Neural-network predictions for real and hypothetical materials:

With ML-r2SCAN+rVV10, we obtain for a-Ge-As-Se (31 at.% As and 26 at.% Se, balance Ge) (remark: a learned potential made the glass) an energy of formation from the elements of 0.01 eV per atom. Calculations on amorphous Ge46Al43Zr11 oxide with ML-r2SCAN+rVV10 (remark: a learned potential made the glass) yield a mass per unit volume of 4.04 g cm⁻³. Calculations on La3GeN(110) (Pm-3m) with ML-r2SCAN+rVV10 yield a surface energy of 1.00 J m-2. Calculations on CoBeYRbH7 (Cmcm) with ML-r²SCAN yield a conduction-band effective mass of 0.74 m₀. Calculations on PbGeS2(11-20) (R3m) with ML-r2SCAN+rVV10 yield a surface energy of 0.42 J m-2. With ML-r²SCAN, we obtain for the interchange of one Ge atom and one Sr atom in Al3SrGe (I4mm) (charge: 0) a swap energy ΔE_swap for two nearby atoms of 3.47 eV. Calculations on amorphous Sb19Ga4Te77 with ML-r2SCAN+D3 (remark: a learned potential made the glass) yield a predicted electronic band gap ignoring tail states of 0.86 eV. With ML-r2SCAN with HSE06 band edges, we obtain for an YCu5/c-BN(110) Schottky junction (remark: this method failed a lab check) an electron injection barrier of 2.56 eV. With ML-r2SCAN+rVV10 with HSE06 band edges, we obtain for single-layer GaS supported on Pb(111) (remark: this method failed a lab check) an electron injection barrier of 0.45 eV. Calculations on amorphous B54Mg46 oxynitride with 28% N with ML-r2SCAN+rVV10 (remark: a learned potential made the glass) yield an energy of formation from the elements of -2.23 eV per atom. With ML-r2SCAN with HSE06 band edges, we obtain for a FeB4/AlP(001) Schottky junction (remark: this method failed a lab check) an electron injection barrier of 0.61 eV. Calculations on Co(0001) on Nb2C(01−11) (anti-CdI2 structure) with ML-r2SCAN+rVV10 (remark: this method failed a lab check) yield a work of separation W_sep of 3.97 J m-2.